Surrogate-model predictions

surrogate HSE run on zinc-blende ZnS, sulfur vacancy neighboring tin substituting for zinc (remark: shallow levels aren't counted) finished: transition level above valence band (+2/0) = 1.88 eV
surrogate HSE run on 2H-WSe2 (P63/mmc), Fe on W's site next to Mg on W's site finished: binding energy (positive if they attract) (between neutral defects) = 0.49 eV
surrogate HSE run on SiC (P63mc), migration of the Fe_C–V_C pair, 4H, q=+1 finished: migration barrier = 4.92 eV
ML-estimated HSE run on alpha-quartz SiO2 (P3221), strontium substituting for silicon neighboring bromine substituting for oxygen finished: binding energy (positive if they attract) (Br_O(+1) + Sr_Si(-1) → Br_O–Sr_Si(0)) = 3 eV
ML-predicted HSE run on wurtzite GaN (P63mc), copper substituting for gallium neighboring aluminum substituting for gallium finished: binding energy (positive if they attract) (Al_Ga(0) + Cu_Ga(0) → Al_Ga–Cu_Ga(0)) = 0.04 eV
ML-HSE run on corundum (Al2O3), tin substituting for aluminum neighboring magnesium substituting for aluminum finished: binding energy (positive if they attract) (Mg_Al(-1) + Sn_Al(+1) → Mg_Al–Sn_Al(0)) = 0.57 eV
ML-estimated HSE run on antiferrodistortive SrTiO3, lithium interstitial defect neighboring a carbon interstitial defect (remark: shallow levels aren't counted) finished: transition level above valence band (+5/+3) = 2.05 eV
ML-r²SCAN run on In2O3 (Ia-3), migration of the Fe_In–V_In pair, bixbyite, q=-1 finished: migration barrier = 2.32 eV